Neural-network predictions for known or invented materials:

Task: estimate the ML-r²SCAN+rVV10 result for a-Zr0.83As0.06Sb0.11 (remark: a learned potential made the glass).
Answer: Young's modulus of elasticity 86 GPa

Q: What does ML-r²SCAN+rVV10 give for amorphous Sn70Si22Ge8 oxide (remark: a learned potential made the glass)?
A: The Young's modulus of elasticity is 99 GPa.

Task: estimate the ML-r²SCAN+rVV10 result for non-crystalline Zr0.53Y0.38Nb0.09O1.86 (remark: a learned potential made the glass).
Answer: Young's modulus of elasticity 127 GPa

Task: estimate the ML-r²SCAN+rVV10 result for non-crystalline Hf0.69Ti0.17Na0.14O1.79 (remark: a learned potential made the glass).
Answer: Young's modulus of elasticity 128 GPa

Q: What does ML-r²SCAN+rVV10 give for non-crystalline In0.31Te0.55Se0.14 (remark: a learned potential made the glass)?
A: The Young's modulus of elasticity is 24.9 GPa.

Task: estimate the ML-r²SCAN+rVV10 result for amorphous Al34B26Si20K20 oxide (remark: a learned potential made the glass).
Answer: Young's modulus of elasticity 45.2 GPa

Q: What does ML-r2SCAN give for a-Zr0.71Si0.14B0.15 (remark: a learned potential made the glass; the modulus is about 15% above a fully relaxed glass's)?
A: The Young's modulus of elasticity is 106 GPa.

Task: estimate the ML-r²SCAN+rVV10 result for non-crystalline P0.49Al0.32Hf0.15Zr0.04O2.08 (remark: a learned potential made the glass).
Answer: Young's modulus of elasticity 75 GPa

Task: estimate the ML-r2SCAN result for a-Zr0.39Ni0.33Ti0.28 (remark: a learned potential made the glass; the modulus is about 15% above a fully relaxed glass's).
Answer: Young's modulus of elasticity 83 GPa

Q: What does ML-r²SCAN+rVV10 give for non-crystalline La0.48Ti0.41Al0.11O1.7 (remark: a learned potential made the glass)?
A: The Young's modulus of elasticity is 95 GPa.

Q: What does ML-r2SCAN give for a-Ni0.47Ga0.46Ta0.07 (remark: a learned potential made the glass; the modulus is about 15% above a fully relaxed glass's)?
A: The Young's modulus of elasticity is 113 GPa.

Task: estimate the ML-r²SCAN+rVV10 result for non-crystalline gallium aluminum oxynitride (Al/(Ga+Al) = 0.32, N/(N+O) = 0.48) (remark: a learned potential made the glass).
Answer: Young's modulus of elasticity 148 GPa

Task: estimate the ML-r²SCAN+rVV10 result for non-crystalline Zn0.5Sn0.26Ga0.24O1.38 (remark: a learned potential made the glass).
Answer: Young's modulus of elasticity 110 GPa

Task: estimate the ML-r²SCAN+rVV10 result for amorphous N66Ti34 oxide (remark: a learned potential made the glass).
Answer: Young's modulus of elasticity 51.8 GPa

Q: What does ML-r²SCAN+rVV10 give for non-crystalline Ta0.76Ba0.15Si0.09O2.23 (remark: a learned potential made the glass)?
A: The Young's modulus of elasticity is 77 GPa.

Q: What does ML-r²SCAN+rVV10 give for non-crystalline As0.42Sb0.1Te0.48 (remark: a learned potential made the glass)?
A: The Young's modulus of elasticity is 20.8 GPa.

Q: What does ML-r²SCAN+rVV10 give for non-crystalline La0.54Nb0.46O1.96 (remark: a learned potential made the glass)?
A: The Young's modulus of elasticity is 77 GPa.

Task: estimate the ML-r²SCAN+rVV10 result for non-crystalline Ga0.59Si0.31W0.1O1.81 (remark: a learned potential made the glass).
Answer: Young's modulus of elasticity 68 GPa

Q: What does ML-r²SCAN+rVV10 give for amorphous Si89Al11 oxynitride with 38% N (remark: a learned potential made the glass)?
A: The Young's modulus of elasticity is 141 GPa.

Task: estimate the ML-r²SCAN+rVV10 result for amorphous Sn26Li19Y41Se14 (remark: a learned potential made the glass).
Answer: Young's modulus of elasticity 57 GPa

Task: estimate the ML-r2SCAN result for non-crystalline Ni0.18Al0.14P0.68 (remark: a learned potential made the glass; the modulus is about 15% above a fully relaxed glass's).
Answer: Young's modulus of elasticity 83 GPa

Task: estimate the ML-r²SCAN+rVV10 result for non-crystalline SiN (atomic ratio Si:N = 90:10, ρ = 2.383 g/cm³) (remark: a learned potential made the glass).
Answer: Young's modulus of elasticity 124 GPa

Q: What does ML-r²SCAN+rVV10 give for non-crystalline Zr0.55Ti0.38Ba0.07O1.93 (remark: a learned potential made the glass)?
A: The Young's modulus of elasticity is 121 GPa.

Q: What does ML-r²SCAN+rVV10 give for non-crystalline P0.27Se0.37S0.36 (remark: a learned potential made the glass)?
A: The Young's modulus of elasticity is 12.8 GPa.